# Properties predicted by machine learning for real and hypothetical materials (not calculations)

Calculations on the InTi6Au2(11-20) surface (space group P63/mmc) with ML-r2SCAN+rVV10 yield an electron work function of 4.0 eV.

With ML-r²SCAN, we obtain for the (10-11) surface of KBiTe2 (space group R-3m) a surface energy of 0.3 J/m^2.

Calculations on the junction between YxBi1−xLuO3 (x = 0.5) and Sr0.5Pb0.5Sn0.25Ti0.75O3 on a (001) SrZrO3 substrate with an ML model of a dielectric-dependent hybrid with spin–orbit coupling (remark: this method failed a lab check) yield a conduction-band offset (Sr0.5Pb0.5Sn0.25Ti0.75O3 minus Y0.5Bi0.5LuO3) of -1.6 eV.

Calculations on a substitutional N impurity at the O site in YOF (space group P21/c) with ML-DD-RSH-CAM (remark: further charges may be stable) yield an acceptor level (0/−1) above Ev of 4.1 eV.

With ML-r²SCAN, we obtain for Sn2Ca5As6 (space group Pbam) (temperature: 300) a r2SCAN-BTE orientationally averaged lattice thermal conductivity at room temperature in the isotopically pure limit of 1.4 W/m·K.

With ML-r2SCAN with HSE06's shift, we obtain for amorphous indium-silicon-selenium-sulfur (18 at.% In, 4 at.% Si, 30 at.% Se and 48 at.% S) (remark: a learned potential made the glass; this method failed a lab check) an estimated Eg (Tauc) of 1.6 eV.

With ML-r²SCAN, we obtain for the Ga9Sb2IO20F4(20-1) surface (space group C2/m) (from the bulk band edges) an ionization energy of 8.5 eV.

With ML-r2SCAN on a learned potential's paths, we obtain for Co vacancy diffusion in CoMn (space group Pmm2) (path: the easiest) a diffusion energy barrier of 1.2 eV.

With ML-HSE, we obtain for the HfO2(21-30) surface (space group P63/m) (from the bulk band edges) an ionization energy of 8.0 eV.

Calculations on amorphous Y81Sb19 oxynitride with 34% N with ML-r²SCAN (remark: a learned potential made the glass) yield an estimated bandgap energy with band tails included of 2.6 eV.

With ML-r2SCAN+rVV10, we obtain for Si(ClO4)2·2H2O (space group C2/m) an electron effective mass of 0.7 m_0.

With ML-r2SCAN+rVV10 with HSE06 band edges, we obtain for a CuBr(110) (F-43m)/ZrS3(001) (P21/m) junction a valence-band offset (CuBr minus ZrS3) of 1.0 eV.

With ML-r2SCAN+rVV10, we obtain for Tl2PdGe (space group R3m) a shear modulus μ of 10 GPa.

Calculations on Zr2Mg2N3 (space group R-3m) with ML-r2SCAN+rVV10 yield an estimated VBM–CBM gap of 0.0 eV.

With ML-r²SCAN, we obtain for Ni3Ga12Cr8Zr6C6 (space group Amm2) an enthalpy of formation of -0.4 eV/atom.

With ML-HSE06 with spin–orbit coupling, we obtain for the junction between GaSb and AlxGa1−xSb (x = 0.0625) on a (001) InP substrate (remark: this method failed a lab check) a conduction-band offset (Al0.0625Ga0.9375Sb minus GaSb) of 0.0 eV.

Calculations on Re on N's site in AlCuReN3 (space group P3m1) (in the growth that favours it most) with ML-r2SCAN with HSE06 band edges (remark: further charges may be stable) yield an E_form (EF at midgap) of 6.8 eV.

With ML-r²SCAN, we obtain for Ti5SrC6 (space group C2/m) a plasma frequency ωp of 3.4 eV.

With ML-r2SCAN+rVV10, we obtain for the Sr3As2O8(0001) surface (space group R-3m) an ionization energy of 4.9 eV.

Calculations on the MgBa3F6(001) surface (space group P21/c) (from the bulk band edges) with ML-r²SCAN yield an ionization energy of 2.8 eV.

Calculations on the SrGe/AlGaN2(0001) contact with ML-r2SCAN with HSE06 band edges (remark: this method failed a lab check) yield an n-type SBH of 0.8 eV.

Calculations on Ce6Ba6BSbO19 (space group I41/amd) with ML-r²SCAN (remark: without LO-TO splitting) yield a highest Γ-point phonon frequency of 1031 1/cm.

Calculations on GaIn2Sr3B4As9 (space group P-1) with ML-r2SCAN+rVV10 yield an enthalpy of formation of -0.5 eV/atom.

With ML-r2SCAN+rVV10, we obtain for LiBC (space group P63/mmc) a bulk modulus K of 162 GPa.